# Estimates from a network trained on simulations for possibly hypothetical materials (not first-principles results)

[ML-r²SCAN] cubic magnesium hexafluorozirconate, (100) surface plane: surface energy σ = 0.45 J/m2
[an ML model of a dielectric-dependent hybrid with spin–orbit coupling] K0.5Ag0.5NbO3–Ba0.5Sr0.5TiO3 heterointerface, coherently strained to (001)-oriented NaNbO3 (remark: this method failed a lab check): VBO (K0.5Ag0.5NbO3 − Ba0.5Sr0.5TiO3) = 0.23 eV
[ML-r²SCAN] Hf2AlSi2 [I4/mmm, #139]: resistivity ρ at 300 K = 20.6 uOhm cm
[ML-r²SCAN on a learned potential's paths] Ba3GdLuO6 [C2/m], Lu migration by the vacancy mechanism, charge: 3, path: the easiest: migration barrier = 2.85 eV
[ML-r²SCAN+rVV10] Ga3SbP2 [Cmc21], (010) surface: surface energy σ = 0.79 J/m2
[ML-r²SCAN] amorphous 34.2Nb2O5–59.1HfO2–6.7ZrO2 (mol%) (remark: a learned potential made the glass): static dielectric constant = 20.5
[ML-r²SCAN] LiSmSiO4 [P21/c, #14] (remark: 4f levels left out): predicted bandgap = 5.55 eV
[ML-r²SCAN] RuSeS [Pmn21, #31], (110) surface plane: ionisation energy = 4.92 eV
[ML-r²SCAN] Sc12CoIrOsRh [Cccm, #66]: ω_p = 1.76 eV
[ML-r²SCAN with HSE06's shift] amorphous 69.1WO3–27.8SiO2–3.1P2O5 (mol%) (remark: a learned potential made the glass; this method failed a lab check): predicted Tauc gap energy E_T = 4.13 eV
[ML-r²SCAN] Sc2WBe6 [P63/mmc], (11-22) surface: work function Φ = 3.79 eV
[ML-r²SCAN] PtBi8O8 [Fm-3m, #225]: valence-band hole effective mass = 1.53 m0